NiSi$_2$(111)/ML PdSe$_2$ contact
functional: ML-r2SCAN+rVV10
unrelaxed work of separation: 1.84 J/m²

monolayer GaTe on RuO2(110)
functional: ML-r2SCAN+rVV10
unrelaxed work of separation: 0.40 J/m²

monolayer WSe2 on PtTe
functional: ML-r2SCAN+rVV10
unrelaxed work of separation: 0.33 J/m²

monolayer InSe on Mo(110)
functional: ML-r2SCAN+rVV10
unrelaxed work of separation: 4.13 J/m²

Mo(111)/ML Sb$_2$Te$_3$ contact
functional: ML-r2SCAN+rVV10
unrelaxed work of separation: 3.24 J/m²

ZrSiTe/ML ZrS$_2$ contact
functional: ML-r2SCAN+rVV10
unrelaxed work of separation: 0.26 J/m²

NiSi$_2$(110)/ML ZrSe$_3$ contact
functional: ML-r2SCAN+rVV10
unrelaxed work of separation: 0.72 J/m²

monolayer WSi2N4 on ZrTe2
functional: ML-r2SCAN+rVV10
unrelaxed work of separation: 0.27 J/m²